ML estimates for materials that may not exist:

We ran ML-r2SCAN on Zn3Fe7Ga2 (R-3m) and found that its volume dependence of the magnetic moment, ∂ln m/∂ln V is 0.72.

When Al3Ir2Mo (Pmc21) is calculated with ML-r2SCAN, the formation energy with SOC is -0.68 eV/atom.

We ran ML-r²SCAN+rVV10 on Bi2CaCo2 (P21/m) and found that its electrical resistivity times electron MFP is 26.1 ×10⁻¹⁶ Ω m².

When F2Lu6Mg3N2O2S6 (P-1) is calculated with ML-r²SCAN+rVV10, the magnetic moment per atom is 0.000 μB/atom.

When Ag2ErO16SbTe2V2 (P-1) (at 300 kelvin) is calculated with ML-r2SCAN, the heat-capacity-weighted anharmonic linewidth-to-frequency ratio in percent is 3.82.

When BiMg8Pd2 (C2/m) is calculated with ML-r2SCAN, the position of the lowest plasmon resonance is 11.5 eV.

When the GaN (000-1)/Zr2Rh interface is calculated with ML-r²SCAN with HSE06 band edges (remark: this method failed a lab check), the p-type barrier height is 2.65 eV.

When HfO6Pb2Zr (R3) is calculated with ML-r²SCAN+rVV10, the estimated change in the smallest direct energy gap per unit volumetric strain is 1.72 eV.

We ran ML-r²SCAN+rVV10 on AsSe3Sn4 (P4/mmm) and found that its cell volume per atom is 25.9 Å3/atom.

We ran ML-r2SCAN on Ag2S7W2 (P-1) and found that its lattice vibrational free energy at 1000 K is -366 meV/atom.

When AuSnZn2 (I-4m2) is calculated with ML-r2SCAN, the bare Drude plasma energy is 7.99 eV.

When Zr4BiSb2P (Pca21) is calculated with ML-r²SCAN+rVV10, the tensile modulus is 153 GPa.

We ran ML-r2SCAN on Ga3NiSc3 (C2/m) and found that its largest principal plasma frequency is 3.63 eV.

We ran ML-r2SCAN on CoGe4La2Zn3 (P-4m2) and found that its theoretical density is 7.10 g/cc.

When SbSmSr (Pnma) is calculated with ML-r2SCAN, the zero-point energy (ZPE) is 17.6 meV/atom.

When Heusler GaNi2Sc is calculated with ML-r2SCAN, the N(EF) including spin-orbit coupling is 0.581 per eV per atom.

We ran ML-r²SCAN+rVV10 shifted to the HSE06 gap on Be3Cl16Hg2Zn3 (R-3m) and found that its n at 589 nm is 1.81.

We ran ML-r2SCAN on HfO(NO3)2 (P21) and found that its largest frequency gap in the phonon band structure is 336 cm^-1.

We ran ML-r2SCAN on C9H13N5O3 (P-1) and found that its electron Fröhlich parameter αe is 5.2.

We ran ML-r2SCAN on AlCu15Mn4 (P4/mmm) and found that its density of states at the Fermi level is 0.343 per eV per atom.

We ran ML-r2SCAN on Mg4TiTa3N8 (R-3m) and found that its reflectivity (550 nm) is 14.7 %.

We ran ML-r²SCAN+rVV10 on Cl4IrRb (C2/m) and found that its estimated lowest direct bandgap including spin-orbit interaction is 1.84 eV.

When Ga4GdY (F-43m) is calculated with ML-r2SCAN, the volume-normalized absorption cross section of a small nanosphere in water (400–700 nm) is 12.2 μm²/μm³.

When amorphous Hf46Nb42Ta12 oxide is calculated with ML-r²SCAN+rVV10 (remark: a learned potential made the glass), the mean nearest-neighbour bond distance is 2.036 Å.

When ordered Cd0.75Zn0.25Br2 (R-3m) is calculated with ML-r²SCAN+rVV10 shifted to the HSE06 gap, the n at 589 nm is 2.04.

When Ba2Sc2SiBi (P42/nnm) is calculated with ML-r²SCAN+rVV10, the resistivity × MFP, worst axis is 90 ×10⁻¹⁶ Ω m².

We ran ML-r²SCAN+rVV10 on W (110) deposited on Al2SiO5 (001) (remark: this method failed a lab check) and found that its work of adhesion (capped at twice the metal surface energy) is 1.35 J/m².

We ran ML-r2SCAN on Zr3Co3Pd (Cmcm) and found that its position of the lowest plasmon resonance is 14.3 eV.

When Pm-3m BaSnO3(110) on Fm-3m PbS(100), fit 2 is calculated with ML-r²SCAN+rVV10, the smallest cross-interface atomic separation is 2.40 Å.

When Ca3HfRu2S9 (P63/mmc) is calculated with ML-r2SCAN, the volume-normalized absorption cross section of a small nanosphere in water (700–1350 nm) is 5.17 μm²/μm³.

We ran ML-r2SCAN on Al3SiZr2 (Pmm2) (remark: probably metallic, and in good metals electrons carry most of the heat) and found that its minimum lattice thermal conductivity is 1.24 W/(m·K).

When BeFe3Rh4Te4 (P2221) is calculated with ML-r2SCAN, the lattice vibrational free energy at 298 K is -22 meV/atom.